Estimates, from a fitted model

For each compound: ML-estimated band-gap energy [electron volts]; ML-estimated point of fusion [K]; ML-estimated θ_D [K]; ML-estimated atomic volume [Å³]
Cs2Hg0.1Zn0.9Ge3Te8 = 1.1, 830, 134, 36
SrGa6Pb5S15 = 2.3, 1137, 218, 24
Ba3ScSe5 = 1.7, 1713, 208, 29
Y2DyClO4 = 5.4, 2300, 373, 16.4
CsEr0.4Tm0.6ZnSe3 = 2.5, 1498, 183, 29
Cd3AlTe5 (P6_3/mcm, hexagonal) = 1.7, 1109, 160, 32
Cs2PbBr0.82Cl5.18 = 2.8, 696, 123, 33
Sr2FeO3 = 1.5, 1915, 412, 14.9
GaSeCl7 = 3.3, 349, 154, 29
Rb10Zn4Si4S17 = 3.9, 1112, 198, 28
KEuSiS3.96Te0.04 = 1.7, 1204, 220, 25
GaSb0.2As0.8 = 1.0, 1290, 321, 24
Hg0.97In0.03F2 = 4.2, 805, 179, 14.2
Ba1.21S0.3Se1.7 = 1.8, 1281, 181, 32
K3NbO3.76La0.24 (P-43m, cubic) = 4.4, 1399, 283, 19.5
SrP2Se6 = 2.2, 924, 178, 27
TiS2.7O0.3 (P2_1/m, monoclinic) = 1.0, 1239, 341, 17.9
NdTa2NO5 = 2.6, 2166, 435, 12.6
Ga0.832In0.168As0.1Sb0.9 = 0.56, 917, 258, 29
K2Nd2Ti2.7Zr0.3O10 = 3.4, 1800, 483, 13.2
ZnCs2SnTe4 = 1.3, 989, 128, 39
SrLa2Zn3SiO9 = 4.4, 1689, 420, 13.0
Zr3Fe4Se10 = 0.53, 1411, 215, 22
K2SnH2.4I3.6 = 2.8, 546, 126, 33